# Approximate values from a learned model for materials that may not exist (not simulated directly)

Crystal & Space group & Theory & Remark & Result \\
\hline
Sc6P2S & P21/c & ML-r²SCAN & - & E_form -1.26 eV atom⁻¹ \\
Ga₃Ba–a-HfSiO₄ interface, with 4.5 interfacial O atoms per nm² & - & ML-r²SCAN & a learned potential made the glass; this method failed a lab check & effective workfunction Φ_eff 3.88 eV \\
two-layer LuAgP₂Se₆ & - & ML-r²SCAN+rVV10 & this method failed a lab check & interfacial work of separation 0.256 J/m2 \\
a-P₀.₆₅W₀.₁₉In₀.₁₆Ox & - & ML-r²SCAN+rVV10 & a learned potential made the glass & density (d) 3.83 g/cm3 \\